Task: estimate the ML-r²SCAN+rVV10 result for C$_{18}$H$_{28}$V$_4$O$_8$ (P$\bar{1}$).
Answer: density of states effective mass for electrons 15 m0

Q: What does ML-r²SCAN+rVV10 give for CH$_5$NTeZn (Pbca)?
A: The density of states effective mass for electrons is 0.6 m0.

Task: estimate the ML-r²SCAN+rVV10 result for Cs4K2Sr3I12 (P1).
Answer: density of states effective mass for electrons 0.4 m0

Q: What does ML-DFT (r2SCAN) give for O$_8$Pb$_5$Se (P2$_1$/c)?
A: The density of states effective mass for electrons is 1.5 m0.

Task: estimate the ML-DFT (r2SCAN) result for BeV2O6 (P21).
Answer: density of states effective mass for electrons 5 m0

Q: What does ML-r²SCAN+U give for Rb4Ba6Mn3Ni2F33 (P3m1)?
A: The density of states effective mass for electrons is 12 m0.

Task: estimate the ML-DFT (r2SCAN) result for AlCr$_3$Mg$_2$S$_8$ (R$\bar{3}$m).
Answer: density of states effective mass for electrons 2.0 m0

Task: estimate the ML-r²SCAN+rVV10 result for Cs4CdSb2Br12 (R-3m).
Answer: density of states effective mass for electrons 0.7 m0